Approximate values: calculated results with some random noise added.

Within approximate DFT-HSE06, the (−1/−2) charge transition level above the VBM for a complex of a phosphorus substitutional on selenium and a tantalum substitutional on tungsten in 2H-WSe2 comes to 0.71 eV.
At the approximate PBE0 level, the (+1/0) charge transition level above the VBM for Ga on Zn's site next to N on O's site in InGaZnO4 (P2/m, an ordered alloy) is 1.54 eV.
Approximate DFT-HSE06 predicts the (−2/−3) charge transition level above the VBM for a complex of a calcium substitutional on hafnium and a tungsten substitutional on hafnium in baddeleyite-type HfO2 to be 4.67 eV.
If approximate PBE0 is used for interstitial H in cubic Sc2O3 (Ia-3), the resulting (+1/−1) charge transition level above the VBM is 4.39 eV.
Approximate DFT-HSE06 predicts the (+3/+1) charge transition level above the VBM for a complex of a tin substitutional on indium and an oxygen vacancy in bixbyite In2O3 (#206) to be 1.7 eV.
For a complex of an aluminum substitutional on silicon and antisite silicon on the nitrogen sublattice in β-Si3N4 (#176), approximate DFT-r2SCAN gives the (0/−2) charge transition level above the VBM as 3.5 eV.
The approximate DFT-r2SCAN (0/−1) charge transition level above the VBM for a lanthanum substitutional on hafnium in zircon-type HfSiO4 is -0.3 eV.
When a complex of a germanium substitutional on aluminum and a zinc substitutional on aluminum in α-Al2O3 is treated with approximate DFT-HSE06, the (+1/0) charge transition level above the VBM is about 0.18 eV.
The approximate PBE0 result for the (+3/+2) charge transition level above the VBM of a complex of a carbon substitutional on oxygen and a zinc substitutional on aluminum in α-Al2O3 (#167) (remark: C_O–Zn_Al(+3) has rearranged away from the named sites) is 3.22 eV.
Using approximate DFT-r2SCAN, we find that the (+1/0) charge transition level above the VBM for a magnesium substitutional on silicon in α-quartz SiO2 (remark: the host may rearrange around Mg_Si(+1); a lower state of Mg_Si(+1) may be missing; the host may rearrange around Mg_Si(0)) is about 0.23 eV.
With exchange and correlation described by approximate PBE0, the (−1/−2) charge transition level above the VBM for a complex of a scandium substitutional on zirconium and an oxygen vacancy in baddeleyite (ZrO2) (remark: at or just beyond a band edge in HSE06) is about 5.85 eV.
